# Values estimated by a neural network for materials that may not exist

AgInTeSe (I212121) was studied in ML-r2SCAN+rVV10 and r2SCAN, where its maximum longitudinal piezoelectric strain coefficient equals 4.7 pC/N.